Surrogate-model predictions for known or invented materials.

| Compound | Symmetry | System | Method | Remark | Result |
|---|---|---|---|---|---|
| Cd0.8125Mg0.1875Se–Al0.3125Ga0.6875Sb heterointerface (substrate: GaSb(001)) | - | - | ML-HSE06 + spin-orbit coupling | this method failed a lab check | band offset CBM(Al0.3125Ga0.6875Sb) − CBM(Cd0.8125Mg0.1875Se) 0.8 eV |
| AgTiNbO5 | P21/m | (103) surface | ML-r²SCAN+rVV10 | - | E_surf 0.9 J m-2 |
| YBiNi2O7(011) surface | Imma | - | an ML model of the study of adsorption in HSE06 (starting from r²SCAN's structures) | - | ΔE_ads(HCOO) at the HSE06 level -1.2 eV |
| BaAg3Co2 | P6/mmm | - | ML-r2SCAN | - | incompressibility 71 GPa |
| CaBeNiO3 | P3m1 | - | ML-HSE06 | without LO-TO splitting | highest phonon wavenumber at q = 0 (without LO–TO splitting) 869 1/cm |
| In4Ni7WAu | P63mc | - | ML-r2SCAN | - | formation energy per atom -0.1 eV per atom |
| Ca2ZnSbAs | P2/m | - | ML-HSE06 | - | high-frequency dielectric constant ε∞ 9 |
| double perovskite Sr2ZnMoO6 | I4/m | O-site F | ML-r²SCAN with HSE06 band edges | further charges may be stable | (+1/0) defect level above the top of the valence band 3.1 eV |
| CuTa2O6 | P1 | - | ML-r2SCAN | - | mh* 7 m0 |
| Sc3CoC4 on N-terminated diamond(001) | - | - | ML-r2SCAN | - | interface energy E_int 1.6 J m-2 |
| Pb3CaPtO6 | R-3c | - | ML-r2SCAN | - | high-frequency dielectric constant ε∞ 6.2 |
| P4/mmm TiAlN2(001) [rock salt (100)] on an I4/mcm Hf2Ge(211) substrate | - | - | ML-r²SCAN+rVV10 | this method failed a lab check | work of interfacial separation 2.5 J m-2 |
| ZnBeS2 | Pmc21 | - | ML-r2SCAN | - | predicted band-gap energy 3.7 eV |
| BaGa2Po4 | I422 | (332) surface | ML-r²SCAN+rVV10 | - | E_vac − E_VBM 4.9 eV |
| Ti2CoB2 | P4/mbm | - | ML-PBEsol | - | intrinsic resistivity at 300 K 31 μΩ·cm |
| La7YAs8S24 | P21/m | - | ML-HSE06 | - | ε(0) 19 |